Neural-network predictions for real and hypothetical materials (not simulated directly)

We ran ML-r2SCAN+rVV10 on a F-43m ZnS(100)/Pnna SnWO₄(010) junction and found that its interface dipole is 0.86 eV. We ran ML-r2SCAN+rVV10 on a C2/c LaNbO₄(010)/Cmce BaB₂Se₆(001) junction and found that its interface dipole is -0.16 eV. We ran ML-r2SCAN+rVV10 on a F-43m CuI(110)/I4/mmm BaO₂(001) junction and found that its interface dipole is 0.41 eV. When a Fd-3m LiZn(110)/Cmc2₁ Bi₂GeO₅(100) junction is calculated with ML-r2SCAN+rVV10, the interface dipole is -0.76 eV.